Within ML-r2SCAN, the (11-2) facet of La8RhSb2 (C2/m, #12) is found to have an electron work function of 2.91 eV.